rhombohedral Mn₂SbCr₃Se₈ in R-3m, at 300 K by ML-r²SCAN → frequency below which heat is carried (50%) 38 cm-1
tetragonal ScNb₂Mg₃ in P4/mmm by ML-r²SCAN → mean sound speed 3.4 km/s
Ga₀.₆₈₇₅In₀.₃₁₂₅N/Ga₀.₇₅Al₀.₂₅N, pseudomorphic on AlN(0001) by ML-HSE06 + SOC → estimated second layer's gap 3.7 eV
Rb2SiAs2 in Ibam, at 300 K by ML-r²SCAN+rVV10 → tunnelling percent of conductivity 6
tetragonal Sc₂Mn₆Fe₂Co₁₉Ni₆ in I4/mmm by ML-r²SCAN → log moment slope with log volume 0.6
cubic BaSr₂Ca in Fm-3m by ML-r²SCAN → mean sound speed 1.8 km/s
monoclinic Zn₂Fe₂Ni₃SnO₁₃ in C2 by ML-r²SCAN+U → density 5.7 g/cm³
tetragonal Sb₃S₂ in P-42₁m by ML-r²SCAN → highest plasma frequency 3.9 eV
triclinic RbLi₂FeH₆ in P-1 by ML-r²SCAN shifted to the HSE06 gap → refractive index at 589 nm 1.8
tetragonal In₂ZrRu₉ in P4/mmm by ML-r²SCAN → states at the Fermi level 1.1 per eV per atom
orthorhombic CsNa₄Br₅ in Ccc2 by ML-r²SCAN+rVV10 → electron mass (along c) 0.4 m_e
melt-quenched amorphous (Sc₂O₃)₀.₇₉(P₂O₅)₀.₁₁₄(MgO)₀.₀₉₅ by ML-r²SCAN with HSE06's shift (remark: a learned potential made the glass; this method failed a lab check) → refractive index at 633 nm 2.00
O10H14Br2Zr in P-1 by ML-r²SCAN+rVV10 shifted to the HSE06 gap → refractive index at long wavelengths 1.6
ScNi16 in Cmcm, neutral Sc vacancy, Sc-rich by ML-r²SCAN → unrelaxed formation energy 4.1 eV
MnTi3Ir2S2 in P3m1 by ML-r²SCAN → states at Fermi level 0.58 per eV per atom
La4SP2O in Cmcm by ML-r²SCAN+rVV10 → permittivity at 633 nm (ε1) 5
orthorhombic Sr₆MgAg₂ in Immm by ML-r²SCAN → resistivity times mean free path along best axis 30 ×10⁻¹⁶ Ω m²
orthorhombic Mg₂GeAu₅ in Pbam by ML-r²SCAN → reflectance (633 nm) 76 %
SrAgAl2 in R-3m by ML-r²SCAN → wavelength (dip in reflectance) 519 nm
monoclinic Pd₂SnSe₃ in Cc by ML-r²SCAN+rVV10 → rms Fermi velocity 3.4 ×10⁵ m/s
tetragonal MgScAl₆ in P4/mmm by ML-r²SCAN → rms Fermi velocity 9 ×10⁵ m/s
trigonal TiV₂Br₆ in P-31m by ML-r²SCAN+U+rVV10 → lead of parallel spins over the best other order -48 meV per magnetic atom
orthorhombic NbWCoPt in Pmmm by ML-r²SCAN → Poisson ratio 0.29
rhombohedral MoSeS in R3m, H at an interstitial site by ML-DD-RSH-CAM (remark: further charges may be stable) → transition level below conduction band (0/-1) 0.1 eV
monoclinic Rb₂Y₂CeSe₆ in C2/m by ML-r²SCAN+rVV10 → distance to the next valence band of its spin 0.00 eV
BaSr7MnZr7O24 in R3m by ML-r²SCAN+U → elastic constant (C13) 98 GPa
Pb(001) on TaN-ended TaN(10−11) (tungsten carbide structure) by ML-r²SCAN+rVV10 (remark: this method failed a lab check) → contact angle 0 degrees
tetragonal Pd₂AuMg₃ in P4/mmm by ML-r²SCAN → states at the Fermi level 0.31 per eV per atom
Se3Cu3Sb4 in Pmn21 by ML-r²SCAN → minimum lattice thermal conductivity 0.50 W/(m K)
trigonal Ti₁₂Nb₃Sb₇C₈ in P3m1 by ML-r²SCAN → reflectance (450 nm) 44 %
K3AuCl2 in I4/mmm by ML-r²SCAN + SOC → valence spin splitting 0.0 meV
LiZn(100) on a HfIr₃(100) substrate, coincidence cell 2 by ML-r²SCAN+rVV10 → contact potential -1.8 eV